Calculated results with some random noise added

Within approximate HSE06, interstitial He diffusion in corundum alumina (neutral charge state) is found to have a ΔEm for 3D migration of 2.85 eV.
Interstitial Cu diffusion in fluorite-type calcium fluoride (1+ charge state) was studied in approximate r2SCAN, where its ΔEm for 3D migration equals 1.41 eV.
Within approximate HSE06, interstitial Ti diffusion in hexagonal lanthanum oxide (2+ charge state, unpaired electrons: 2) (remark: The lowest form's or the saddle's largest moves, in the smaller cell and then in HSE06, add up to over 0.8 Å, so HSE06's value is less sure) is found to have an E_mig within the (0 0 1) plane of 1.33 eV.
Interstitial C diffusion in bixbyite yttrium oxide (4+ charge state) was studied in approximate r2SCAN, where its ΔEm for 3D migration equals 1.56 eV.